Note: every value here is a machine-learned estimate of the named method's result; none was calculated or measured. Some random noise has been added.

We report the surrogate HSE06 pairwise binding energy for an extra Ni atom between lattice sites and a single C atom replacing Si side by side in Si (Fd-3m) (remark: all defects neutral) as 0.22 eV.
Turning to the complex formed when vanadium at an interstitial site joins a monovacancy with two Si substituted in its first shell in germanium, the surrogate HSE06 interstitial trapping energy (energy before capture minus energy after, neutral charge states throughout) amounts to about 4.1 eV.
With exchange and correlation described by surrogate HSE06, the complex binding energy (sum of the two neutral formation energies minus that of the neutral pair) for a complex of one Ag atom in an interstitial position and a single Zr atom replacing C at nearest-neighbour separation in diamond is about 2.1 eV.
Going by surrogate HSE06, the pairing energy (isolated neutral defects minus neutral pair, positive if bound) for the Ta_Hf substitutional defect adjacent to substitutional Pd on the Hf site in HfO2 (P21/c) should be about 4.6 eV.
Surrogate r2SCAN predicts the dopant segregation energy for C49-TiSi2 on Ge(111) with a single Be atom replacing Ge at the interface (remark: an idealized interface) to be -0.4 eV.
System: HfZrO4 (Pc) containing a vacancy left by a missing O atom and Bi occupying one Zr site as nearest neighbours (remark: all defects neutral); functional: surrogate HSE06; binding energy: 1.36 eV.
For a system consisting of the 1NN complex of one O atom in an interstitial position with an interstitial O atom in ZrSiO4, the surrogate HSE06 pair dissociation energy (energy needed to split the neutral pair into isolated neutral defects) is 0.4 eV.
Evaluating the segregation energy (final minus initial energy as the dopant leaves the semiconductor interior for the best interface site) for S substituting for Ge at the Ge(111) face beneath a layer of CuSe2 (remark: an idealized interface) with surrogate r2SCAN gives -1.5 eV.
The surrogate r2SCAN prediction for the segregation energy (negative when the best interface site is more stable than a site inside the semiconductor) of Ni at an interstitial site at an interface site in the Au3Zn/Si(111) stack (remark: an idealized interface) is -0.7 eV.
For the Ag_i defect attached to a vacancy decorated with two Sb on adjacent substitutional sites in Si (Fd-3m), the surrogate HSE06 incremental binding energy (separate cluster and interstitial minus the combined complex, all neutral) is 3.18 eV.
The surrogate r2SCAN interfacial segregation energy for In occupying one Si site at the interface of Eu on SiGe(001) (remark: an idealized interface) is -1.3 eV.
